We used a machine-learned model to estimate what the named method would give for every value below; these are not calculations or measurements. Some random noise has been added.

The value we adopt for the ML-HSE06 pair stabilization energy (energy saved by combining two neutral defects into a neutral complex) of SiGe with the Ba-on-Ge substitution sitting right next to a single Ca atom replacing Si is 2.2 eV.
ML-HSE06 pairing energy (isolated neutral defects minus neutral pair, positive if bound) for the nearest-neighbour configuration of interstitial N and one Zr atom in place of a host Zn atom in zinc-blende ZnSe: about 4.3 eV.
For a cluster of three Te substituted next to a vacancy in germanium after capturing interstitial Mn, ML-HSE06 gives the attachment energy (one extra neutral interstitial joining a neutral cluster, positive if bound) as 1.9 eV.
Question: For the Sc/Si(001) interface with a single vanadium interstitial (remark: an idealized interface), what is the bulk-to-interface segregation energy in ML-r2SCAN? Answer: -2.2 eV.
Property: binding energy (separated minus paired, all defects neutral); system: tetragonal SrTiO3 containing substitutional Cd on the Ti site and the F interstitial as nearest neighbours; ML-HSE06 value: 1.6 eV.
When Te substituting for Si at the interface of Zn on Si(111) (remark: an idealized interface) is treated with ML-r2SCAN, the dopant segregation energy (positive if the dopant prefers the semiconductor interior to every interface site) is about -2.4 eV.
Next is substitutional C on the O site directly beside an interstitial Mo atom in rhombohedral LaAlO3, where ML-HSE06 puts the binding energy (separated minus paired, all defects neutral) at 5.4 eV.
For ZnGa2O4(001) (spinel structure) coated with Rh(001), with 13.0 atoms/nm² of S at the boundary (remark: this method failed a lab check: a work of adhesion's change between two substrates), the film-substrate work of separation (including relaxation, with the impurity remaining on the surface where it is more stable) at the ML-r2SCAN+rVV10 level of theory is 0.6 J/m².
The defect-pair binding energy (all species neutral, positive for attraction) for an interstitial Mn atom as a nearest neighbour of one Ru atom in an interstitial position in Si (Fd-3m), according to ML-HSE06, is 1.47 eV.
For reference, the ML-HSE06 association energy (energy released on pairing, with all species neutral) for a complex of Cr occupying one Si site and Cd on the Si sublattice at nearest-neighbour separation in SiGe, ordered as zinc blende (the real alloy is random) is 0.29 eV.
